ML estimates (not simulated directly)

[ML-r²SCAN] Sn4PtGeSe2 in P2/m: R_min at the reflectivity dip = 54.9 %
[ML-r²SCAN] Ca2Pd3Te4 in I4/mmm: R_min at the reflectivity dip = 26.6 %
[ML-r²SCAN] Y2Mg3ZrCr34Ga17 in C2: R_min at the reflectivity dip = 50.3 %
[ML-r²SCAN] Ca2Rh3In in P-3m1: R_min at the reflectivity dip = 43.6 %